ML estimates for real and hypothetical materials (not simulated directly).

We ran ML-r2SCAN+rVV10 on Cr16Ta15VO88 (space group R3m) and found that its predicted band gap is 2.06 eV.
When Mn6GaSiC2 (space group Fm-3m) is calculated with ML-r²SCAN, the mean linear thermal expansion at 300 K is 10.9 ppm/K.
When Pb(111) on Li2SiO3(100) (lithium metasilicate type) is calculated with ML-r2SCAN+rVV10 with HSE06 band edges, the electron barrier is 3.55 eV.
When C6H10NNaO9S (space group P-1) is calculated with ML-r2SCAN+rVV10, the hole mass is 12.7 m_e.
We ran ML-r²SCAN on the (041) surface of PbSn2Te3 (space group Cmc21) (from the bulk band edges) and found that its ionization potential is 4.50 eV.
We ran ML-r2SCAN with HSE06 band edges on a Na-on-Th substitution in Pb2Th2O7 (space group Imma) (remark: further charges may be stable) and found that its transition level above valence band (+1/0) is 0.39 eV.
We ran ML-r2SCAN+rVV10 with HSE06 band edges on monolayer HfSe2 on VTe2 (remark: this method failed a lab check) and found that its electron barrier is 0.27 eV.
We ran ML-r2SCAN+rVV10 with HSE06 band edges on P3221 SiO2(01-11) on P21/c Bi2O3(10-1) and found that its valence offset (film less substrate) is -2.72 eV.